Approximate values: calculated results with some random noise added.

Density functional theory with approximate HSE06+SOC puts the VBO (first layer relative to the second layer) for the GaAs₀.₃₇₅P₀.₆₂₅/GaP heterojunction, pseudomorphic on GaP(001) at about 0.4 eV.
The short answer is that the approximate HSE06+SOC VBO (first layer relative to the second layer) for Zn0.6875Cd0.3125Se0.8125Te0.1875/Zn0.3125Cd0.6875S0.625Te0.375 on InP(001) is about -0.2 eV.
Based on approximate HSE06+SOC, the VBO (first layer relative to the second layer) for the Hg₀.₂₅Cd₀.₇₅S/CdS heterojunction, pseudomorphic on InP(110) is estimated at about 0.21 eV.
With exchange and correlation described by approximate HSE06+SOC, the VBO (first layer relative to the second layer) for the MgSe₀.₈₁₂₅Te₀.₁₈₇₅/AlP₀.₁₂₅Sb₀.₈₇₅ heterojunction, pseudomorphic on GaSb(110) is -1.80 eV.
Within approximate HSE06+SOC, the VBO (first layer relative to the second layer) for the Hg₀.₄₃₇₅Mg₀.₅₆₂₅S/Al₀.₁₈₇₅Ga₀.₈₁₂₅P₀.₅₆₂₅Sb₀.₄₃₇₅ heterojunction, pseudomorphic on Hg₀.₄₃₇₅Mg₀.₅₆₂₅S(110) comes to about -1.9 eV.
Note on the In₀.₄₃₇₅Ga₀.₅₆₂₅P/In₀.₀₆₂₅Ga₀.₉₃₇₅As heterojunction, pseudomorphic on GaAs(001): VBO (first layer relative to the second layer) with approximate HSE06+SOC is about -0.5 eV.
The VBO (first layer relative to the second layer) obtained with approximate dielectric-dependent hybrid+SOC for the PbHfO₃/Ba₀.₅Sr₀.₅HfO₃ heterojunction, pseudomorphic on Ba₀.₅Sr₀.₅HfO₃(001) is about 1.15 eV.
For a system consisting of the β-Al₀.₅In₀.₅GaO₃/β-Al₀.₂₅Ga₁.₇₅O₃ heterojunction, pseudomorphic on β-Al₀.₂₅Ga₁.₇₅O₃(001) (remark: this method failed a lab check: barrier for holes), the approximate dielectric-dependent hybrid+SOC VBO (first layer relative to the second layer) is 0.17 eV.
Turning to the Al₀.₈₁₂₅Ga₀.₁₈₇₅As/GaAs₀.₈₁₂₅P₀.₁₈₇₅ heterojunction, pseudomorphic on GaAs(001), the approximate HSE06+SOC VBO (first layer relative to the second layer) amounts to -0.50 eV.
The VBO (first layer relative to the second layer) obtained with approximate dielectric-dependent hybrid+SOC for the Sr₀.₅Pb₀.₅GeO₃/LaGaO₃ heterojunction, pseudomorphic on LaGaO₃(001) is 0.65 eV.
For the Si₀.₂₈₁₂₅Ge₀.₇₁₈₇₅/Si₀.₉₆₈₇₅Ge₀.₀₃₁₂₅ heterojunction, pseudomorphic on Si(001), the VBO (first layer relative to the second layer) at the approximate HSE06+SOC level of theory is about 0.7 eV.
The table lists the approximate HSE06+SOC VBO (first layer relative to the second layer) for Ge/Zn0.9375Cd0.0625Se on GaAs(110) as about 1.53 eV.
Here the VBO (first layer relative to the second layer) for the Al₀.₁₈₇₅Ga₀.₈₁₂₅N/In₀.₁₂₅Al₀.₅Ga₀.₃₇₅N heterojunction, pseudomorphic on GaN(101̄0) (remark: this method failed a lab check: barrier for holes) is given by approximate HSE06+SOC as 0.0 eV.
